{"formula": "P42/mnm SnO2 (100)/I-42d AgGaS2 (101) heterojunction", "xc": "ML-r2SCAN+rVV10 with HSE06 band edges", "valence offset (film less substrate) [eV]": -2.56}
{"formula": "C2/m CuNbO3 (021)/C2/m Sc2Si2O7 (110) heterojunction", "xc": "ML-r2SCAN+rVV10 with HSE06 band edges", "valence offset (film less substrate) [eV]": 2.42}
{"formula": "C2/c Y2SiO5(10-1) on P63/mmc MoTe2(0001)", "xc": "ML-r2SCAN+rVV10 with HSE06 band edges", "valence offset (film less substrate) [eV]": -2.65}
{"formula": "R-3m KNdTe2 (0001)/Pnma GdScO3 (100) heterojunction", "xc": "ML-r2SCAN+rVV10 with HSE06 band edges", "remark": "4f levels left out", "valence offset (film less substrate) [eV]": 3.66}
{"formula": "P42/nmc HfO2 (100)/Pnma Bi2S3 (100) heterojunction", "xc": "ML-r2SCAN+rVV10 with HSE06 band edges", "valence offset (film less substrate) [eV]": -1.43}
{"formula": "Pmn21 Cu2HgSiSe4 (010)/Fd-3m Si (100) heterojunction, lattice match 3", "xc": "ML-r2SCAN+rVV10 with HSE06 band edges", "valence offset (film less substrate) [eV]": -0.35}
{"formula": "R-3m KNdS2 (10-14)/F-43m AlP (100) heterojunction", "xc": "ML-r2SCAN+rVV10 with HSE06 band edges", "remark": "4f levels left out", "valence offset (film less substrate) [eV]": -1.09}
{"formula": "Pna21 BeSiN2 (010)/F-43m AlAs (110) heterojunction", "xc": "ML-r2SCAN+rVV10 with HSE06 band edges", "valence offset (film less substrate) [eV]": -2.14}